ML-DFT (r2SCAN) gives SiBa2S [C2/m] a reflectivity (650 nm) of 26 %.

ML-DFT (r2SCAN) predicts that ZnPd4Pt3 [#139] has a reflectivity (650 nm) of 73 %.

ML-r2SCAN+rVV10 predicts that Sc8Sn3Te5 [R-3m] has a reflectivity (650 nm) of 43 %.

ML-DFT (r2SCAN) gives Ca9Y3Sn3Ge7As6Au2 [#160] a reflectivity (650 nm) of 43 %.

ML-r2SCAN+rVV10 predicts that Be3In3MgTe8 [Ibam] has a reflectivity (650 nm) of 29 %.

ML-DFT (r2SCAN) predicts that Pt3CoSe5S [#12] has a reflectivity (650 nm) of 49 %.

ML-DFT (r2SCAN) predicts that Sr5ScIn4 [P4/mmm] has a reflectivity (650 nm) of 62 %.

ML-DFT (r2SCAN) gives YLaGe4Te3 [#187] a reflectivity (650 nm) of 49 %.

ML-DFT (r2SCAN) predicts that HgNbTiB3 [#164] has a reflectivity (650 nm) of 55 %.

ML-DFT (r2SCAN) gives Ba3MgZn [Cmcm] a reflectivity (650 nm) of 54 %.

ML-DFT (r2SCAN) predicts that Pd6NbMg [#123] has a reflectivity (650 nm) of 64 %.

ML-r2SCAN+rVV10 predicts that Pt2TiBa6 [#12] has a reflectivity (650 nm) of 51 %.